crystal, space group, method, result
Ba2TiS4, "P21/c, monoclinic", ML-r²SCAN+rVV10 shifted to the HSE06 gap, efficiency of an ideal solar cell 0.5 μm thick by direct absorption 2.3 %
Y2NiPt2Cu, Ibam, ML-r2SCAN, interband ε2 (1 eV) 35.4
Cs5Rb5Cu10S24, Pc, ML-r²SCAN+U, predicted band gap with spin-orbit coupling 1.47 eV
LaInIr2Pt, "Cmm2, orthorhombic", ML-r2SCAN, least unscreened plasma energy over polarisations 2.81 eV